Compound & Space group & Theory & Remark & Result \\
\hline
CaZrTeO6 & P-31c, no. 163 & ML-r2SCAN+U & without LO-TO splitting & highest-frequency Γ mode without LO–TO splitting 703 1/cm \\
Zr6Ta3GaSn3C6 & Cmme & ML-DFT (LDA) & - & bulk modulus K 169 GPa \\